{"formula": "CdSiAs2", "sg": "I-42d", "case": "As on Si's site", "xc": "ML-DD-RSH-CAM", "remark": "further charges may be stable", "transition level above valence band (+1/0) [eV]": 1.12}
{"formula": "amorphous Si93Nb7 oxynitride with 72% N", "xc": "ML-r²SCAN+rVV10", "remark": "a learned potential made the glass", "density [g/cm³]": 3.14}
{"formula": "orthorhombic LaPtIr intermetallic", "sg": "Pnma, #62", "case": "(101) face", "xc": "ML-RPBE", "adsorption energy of N by RPBE [eV]": -0.21}
{"formula": "orthorhombic barium copper oxide Ba3Cu2O5", "sg": "P2221, #17", "xc": "ML-HSE06 hybrid DFT", "electronic permittivity": 4.50}